Q: What does ML-HSE06 + SOC give for the interface of Si0.59375Ge0.34375Sn0.0625 with Si1−xGex (x = 0.28125), pseudomorphic on Si(110) (remark: this method failed a lab check)?
A: The electron barrier from the first layer into the second is 0.11 eV.

Task: estimate the ML-HSE06 + SOC result for In0.3125Ga0.6875P/In0.25Al0.75P on GaP0.75Sb0.25(001) (remark: this method failed a lab check).
Answer: electron barrier from the first layer into the second -0.33 eV

Task: estimate the ML-HSE06 + SOC result for the interface of InxAl1−xP (x = 0.6875) with Cd0.25Mg0.75S0.4375Se0.5625, pseudomorphic on InAs(001) (remark: this method failed a lab check).
Answer: electron barrier from the first layer into the second 0.17 eV

Q: What does ML-HSE06 + SOC give for the interface of Hg0.375Zn0.625S0.25Te0.75 with In0.125Al0.3125Ga0.5625As0.625P0.375, pseudomorphic on GaAs(110) (remark: this method failed a lab check)?
A: The electron barrier from the first layer into the second is 0.57 eV.

Task: estimate the ML-HSE06 + SOC result for In0.1875Ga0.8125As0.1875Sb0.8125/GaAs0.5Sb0.5 on InP(001) (remark: this method failed a lab check).
Answer: electron barrier from the first layer into the second -0.12 eV

Q: What does ML-HSE06 + SOC give for the interface of HgxZn1−xS (x = 0.5625) with GaAs, pseudomorphic on GaAs(001) (remark: this method failed a lab check)?
A: The electron barrier from the first layer into the second is 0.83 eV.

Task: estimate the ML-HSE06 + SOC result for the interface of InxGa1−xP (x = 0.5) with Zn0.4375Mg0.5625S0.1875Se0.8125, pseudomorphic on Ge(110) (remark: this method failed a lab check).
Answer: electron barrier from the first layer into the second 0.13 eV

Q: What does ML-HSE06 + SOC give for the interface of HgxCd1−xS (x = 0.1875) with InxAl1−xSb (x = 0.0625), pseudomorphic on Al0.375Ga0.625As(001) (remark: this method failed a lab check)?
A: The electron barrier from the first layer into the second is 0.78 eV.

Q: What does ML-HSE06 + SOC give for the interface of Hg0.4375Zn0.5625S0.625Se0.0625Te0.3125 with InxGa1−xAs (x = 0.75), pseudomorphic on In0.75Al0.25As(001) (remark: this method failed a lab check)?
A: The electron barrier from the first layer into the second is -0.17 eV.

Task: estimate the ML-HSE06 + SOC result for Al0.125Ga0.875As0.5625Sb0.4375/In0.5Al0.5As on GaAs(001) (remark: this method failed a lab check).
Answer: electron barrier from the first layer into the second -0.14 eV

Q: What does ML-HSE06 + SOC give for Cd0.5Mg0.5S0.625Se0.375/In0.125Al0.875As0.5Sb0.5 on GaP(001) (remark: this method failed a lab check)?
A: The electron barrier from the first layer into the second is 0.09 eV.

Q: What does ML-HSE06 + SOC give for the interface of In0.375Al0.625As0.6875Sb0.3125 with AlAs1−xSbx (x = 0.75), pseudomorphic on Al0.3125Ga0.6875Sb(001) (remark: this method failed a lab check)?
A: The electron barrier from the first layer into the second is 0.38 eV.

Q: What does ML-HSE06 + SOC give for Hg0.3125Zn0.6875S0.125Se0.875/AlAs0.625Sb0.375 on GaSb(001) (remark: this method failed a lab check)?
A: The electron barrier from the first layer into the second is 0.87 eV.

Q: What does ML-HSE06 + SOC give for the interface of In0.3125Al0.6875As0.1875P0.8125 with In0.4375Al0.5625As0.5P0.5, pseudomorphic on GaAs(001) (remark: this method failed a lab check)?
A: The electron barrier from the first layer into the second is 0.15 eV.

Q: What does ML-HSE06 + SOC give for the interface of InxGa1−xN (x = 0.3125) with ZnO, pseudomorphic on Mg0.3125Zn0.6875O(10−10) (remark: this method failed a lab check)?
A: The electron barrier from the first layer into the second is 0.41 eV.

Task: estimate the ML-HSE06 + SOC result for In0.5Ga0.5As/In0.6875Al0.3125As0.75Sb0.25 on In0.8125Ga0.1875P(001) (remark: this method failed a lab check).
Answer: electron barrier from the first layer into the second 0.30 eV

Task: estimate the ML-HSE06 + SOC result for Al0.9375Ga0.0625As0.5Sb0.5/In0.1875Al0.8125As0.25Sb0.75 on GaSb(110) (remark: this method failed a lab check).
Answer: electron barrier from the first layer into the second 0.27 eV

Q: What does ML-HSE06 + SOC give for the interface of Si1−xGex (x = 0.4375) with Si1−xGex (x = 0.75), pseudomorphic on Ge(001) (remark: this method failed a lab check)?
A: The electron barrier from the first layer into the second is 0.32 eV.

Q: What does ML-HSE06 + SOC give for the interface of ZnxMg1−xS (x = 0.0625) with GaAs1−xPx (x = 0.375), pseudomorphic on Ge(110) (remark: this method failed a lab check)?
A: The electron barrier from the first layer into the second is -0.36 eV.

Task: estimate the ML-HSE06 + SOC result for In0.125Ga0.875N/In0.25Al0.4375Ga0.3125N on AlN(0001) (remark: this method failed a lab check).
Answer: electron barrier from the first layer into the second 0.11 eV

Q: What does ML-HSE06 + SOC give for In0.375Ga0.625P0.25Sb0.75/Al0.25Ga0.75Sb on AlP0.0625Sb0.9375(001) (remark: this method failed a lab check)?
A: The electron barrier from the first layer into the second is 0.48 eV.

Task: estimate the ML-HSE06 + SOC result for the interface of GaP1−xSbx (x = 0.4375) with In0.3125Al0.6875As0.25P0.75, pseudomorphic on InAs(110) (remark: this method failed a lab check).
Answer: electron barrier from the first layer into the second 0.20 eV

Task: estimate the ML-HSE06 + SOC result for the interface of InxGa1−xSb (x = 0.25) with AlxGa1−xSb (x = 0.8125), pseudomorphic on InAs(110) (remark: this method failed a lab check).
Answer: electron barrier from the first layer into the second 0.40 eV

Q: What does ML-HSE06 + SOC give for Zn0.5Mg0.5S/Si0.59375Ge0.40625 on GaAs(001) (remark: this method failed a lab check)?
A: The electron barrier from the first layer into the second is -0.45 eV.